Formula & Symmetry & Functional & ΣI_IR [km/mol] \\
\hline
triclinic MoSe₂Cl₂ & P-1 & ML-r²SCAN+rVV10 and r²SCAN & 418 \\
monoclinic Pb₃K₂₂Br₂Cl₂₆ & P2/m & ML-r²SCAN+rVV10 and r²SCAN & 4635 \\
tetragonal MgCa₃Se₄ & P4/mmm & ML-r²SCAN & 2743 \\
MgMoF6 & R-3 & ML-r²SCAN+U and HSE06 & 2806 \\
monoclinic BeMgTe₂ & Cm & ML-r²SCAN+rVV10 and r²SCAN & 1437 \\
trigonal MoGaK₆F₁₆ & P-3m1 & ML-r²SCAN+U and HSE06 & 4497 \\
KWO4 & I41/amd & ML-r²SCAN & 2318 \\
MgAs2F12 & P-1 & ML-r²SCAN+rVV10 and r²SCAN & 3406 \\
rhombohedral Sn₃Mg₄HfTe₄O₂₄ & R3 & ML-r²SCAN+U and HSE06 & 22623 \\
triclinic Zn₂CuTeO₆ & P1 & ML-r²SCAN and HSE06 & 6221 \\
triclinic PbCuF₆ & P-1 & ML-r²SCAN and HSE06 & 1921 \\
monoclinic Ra₂SiP₂ & P2₁/c & ML-r²SCAN+rVV10 and r²SCAN & 2096 \\
Bi2OS2 & Immm & ML-r²SCAN+rVV10 and r²SCAN & 6846 \\
orthorhombic Si₂GeTe₃S₃ & Ima2 & ML-r²SCAN+rVV10 and r²SCAN & 3119 \\
Sr2NbN3 & C2/c & ML-r²SCAN & 7231 \\
triclinic CrMnSrO₂ & P-1 & ML-r²SCAN+U and HSE06 & 3286 \\
trigonal Ag₂CaSrP₂ & P-3m1 & ML-r²SCAN & 2817 \\
triclinic Nb₇YbLi₂O₂₀ & P1 & ML-r²SCAN & 48618 \\
orthorhombic Mg₂As₃PO₈ & Imma & ML-r²SCAN & 10889 \\
triclinic Na₃AlB₂O₆ & P-1 & ML-r²SCAN & 7068 \\
monoclinic NbSnF₆ & P2₁/c & ML-r²SCAN+rVV10 and r²SCAN & 3950 \\
Ca(OH)2 & Pnma & ML-r²SCAN & 2211 \\
hexagonal thallium magnesium fluoride (TlMgF₃) & P6₃/mmc & ML-r²SCAN & 1473 \\
YTeBr & F-43m & ML-r²SCAN+rVV10 and r²SCAN & 524 \\